# Values estimated by a neural network for known or invented materials

[ML-r2SCAN] Ga₂PdMgLa [Pmmm, no. 47]: stiffness matrix element C33 = 122 GPa
[ML-r2SCAN] AgGaNb₄N₂ [P-6m2, no. 187]: ρλ product along the least favorable axis = 41.8 ×10⁻¹⁶ Ω m²
[ML-r²SCAN shifted to the HSE06 gap + spin-orbit coupling] LaCeH2I4 [P-6m2]: absorption coefficient at 589 nm from direct transitions = 0.0 per μm
[ML-r²SCAN+rVV10] C₁₈H₂₂V₄O₄ [P2₁/c, no. 14]: Poisson ratio = 0.276
[ML-r²SCAN+U and HSE06] ScNi₂TaO₆ [R3, no. 146]: maximum shear piezoelectric charge constant = 11.2 pC/N
[ML-r²SCAN+rVV10] Cs3Li6P3Se8S4 [I222]: electron effective mass along the c axis = 1.00 m0
[ML-r²SCAN+rVV10 and r²SCAN] ZnCa₄TeSe₄ [C2/c, no. 15]: Frohlich constant for electrons = 1.52
[ML-r2SCAN] Al₅Pd [Pmmn, no. 59]: product of resistivity and mean free path = 13.3 ×10⁻¹⁶ Ω m²
[ML-r2SCAN] perovskite RhPrO₃: F_vib(600 K) = -59 meV/atom
[ML-r²SCAN+rVV10] film of tetragonal Pt₃Ge(211) on tetragonal YVO₄(100): minimum atom–atom distance between film and substrate = 1.92 Å
[ML-r2SCAN] NaMg2PtIn [I4mm]: Poisson ratio = 0.332
[ML-r2SCAN] RhPt₃Co₂Sc₃ [Pm-3m, no. 221]: reflectivity at 550 nm = 53.5 %
[ML-r2SCAN] Tb₂O₂Te [I4/mmm, no. 139]: Poisson ratio = 0.293
[ML-r²SCAN+rVV10] Rh₅Cr₁₀N₈O₁₆ [Cm, no. 8]: μ0M = 0.204 T
[ML-r²SCAN+U] WCr₃Ho₂Ca₂O₁₂ [C2/m, no. 12], (001) surface plane (remark: 4f levels left out): estimated energy gap at the surface = 1.13 eV
[ML-r2SCAN] ZnSrCa₂ [Amm2, no. 38]: interband imaginary permittivity ε″ at 5 eV = 2.80
[ML-r²SCAN+U] UKCsF₆ [P312, no. 149]: stiffness matrix element C44 = 9.8 GPa
[ML-r²SCAN+rVV10] BiAgCu₂Y₄Se₁₀ [P3c1, no. 158]: volumetric mass density = 5.67 g/cm^3
[ML-r²SCAN+rVV10] Mn₂SrTe₃ [Cmcm, no. 63]: Pugh's ratio B/G = 2.60
[ML-r2SCAN] W₂AlMn₄Ta₇ [C2/c, no. 15]: stiffness matrix element C66 = 99.7 GPa
[ML-r2SCAN] AlRuGa₂Sc₄ [R-3m, no. 166]: bare intraband plasma frequency ħω_p = 3.39 eV
[ML-GW (G0W0 from r²SCAN)] V₂YRb₃O₈ [C2/m, no. 12]: estimated minimum vertical gap between the valence and conduction bands = 6.15 eV
[ML-HSE06] Ir₂ZnSe₄ [Fd-3m, no. 227]: estimated direct band gap with SOC = 1.67 eV
[ML-r2SCAN] Mo₂NbSr₇O₁₃ [P-4, no. 81]: D(EF) with spin-orbit interaction = 0.068 per eV per atom